Machine-learning estimates, not calculations

[surrogate r2SCAN+rVV10] Ru (0001)/Mo₂N (100) interface (remark: this method has passed no lab check, and failed one on pairs that react): work of separation = 4.32 J/m²
[surrogate r2SCAN+rVV10] P63/mmc Cd(0001) on C2/c GdNbO4(110) (remark: this method failed a lab check: work of separation): work of separation = 0.4 J/m²
[surrogate r2SCAN+rVV10] K₂PtCl₄ (111) covered by AlN (101̄0): work of separation = 0.6 J/m²
[surrogate r2SCAN+rVV10] MgPSe₃ (0001) covered by CdBr₂ (0001) [4H polytype]: work of separation = 0.18 J/m²
[surrogate r2SCAN+rVV10] Ni(001) on V-ended VB2(0001) (aluminium diboride structure) (remark: this method has passed no lab check, and failed one on pairs that react): work of separation = 5.72 J/m²
[surrogate r2SCAN+rVV10] Ir₃Si (101) covered by TiAl₃ (001): work of separation = 4.92 J/m²
[surrogate r2SCAN+rVV10] Ba (110)/B₂O₃ (011̄1) interface (remark: this method failed a lab check: a work of adhesion's change between two substrates): work of separation = 0.74 J/m²
[surrogate r2SCAN+rVV10] rhombohedral Al₂O₃ (011̄2) covered by Nb₃Au (110) (remark: this method failed a lab check: work of separation): work of separation = 2.14 J/m²